Approximate values from a learned model.

Compound  Theory  Remark  Work of separation [J/m²]
P6/mmm NbAu<sub>2</sub> (10-10)/P6<sub>3</sub>/mmc YCuO<sub>2</sub> (11-20), fit 3  ML-r²SCAN+rVV10  this method failed a lab check  2.49